Predictions of a model fitted to DFT for real and hypothetical materials (not simulated directly):

Ge1 Mg2 Rh5 Si2 (P4/mbm, No. 127) by ML-r2SCAN → energy of formation -0.8 eV/atom
NaSbTe2 (P-3m1) by ML-r2SCAN+rVV10 → mean electron mass 0.19 m_e